Rough figures, taken from calculations and perturbed at random

Task: estimate the approximate DFT-HSE06 result for the boron–oxygen complex (B_C–O_C) in 4H-silicon carbide (#186).
Answer: transition level above valence band (0/-1) 2.74 eV

Task: estimate the approximate DFT-HSE06 result for the nitrogen–vacancy complex (N_O–V_O) in monoclinic hafnium oxide (#14) (remark: the host may rearrange around N_O–v_O(+5)).
Answer: transition level below conduction band (+5/+4) 4.32 eV

Task: estimate the approximate DFT-HSE06 result for the magnesium–magnesium complex (Mg_Ga–Mg_Ga) in monoclinic gallium oxide.
Answer: transition level above valence band (0/-1) 0.34 eV

Q: What does approximate DFT-HSE06 give for the aluminum–gold complex (Al_Si–Au_Si) in diamond cubic silicon (#227)?
A: The transition level above valence band (0/-1) is 0.54 eV.

Q: What does approximate DFT-HSE06 give for the zinc–zinc complex (Zn_In–Zn_In) in bixbyite indium oxide?
A: The binding energy (positive if they attract) (Fermi level at the conduction band's bottom) is -0.11 eV.

Q: What does approximate DFT-HSE06 give for the germanium–fluorine complex (Ge_Ga–F_i) in wurtzite gallium nitride (remark: F_i can rearrange into a lower defect)?
A: The binding energy (positive if they attract) (Ge_Ga(+1) + F_i(-1) → Ge_Ga–F_i(0)) is 0.52 eV.

Task: estimate the approximate DFT-HSE06 result for the lanthanum–zirconium complex (La_Al–Zr_Al) in corundum (alumina).
Answer: binding energy (positive if they attract) (La_Al(0) + Zr_Al(+1) → La_Al–Zr_Al(+1)) 0.7 eV

Q: What does approximate DFT-HSE06 give for Sc on Hf's site next to a vacancy of O in HfZrO4 (Pc) (an ordered alloy)?
A: The transition level above valence band (-2/-3) is 4.51 eV.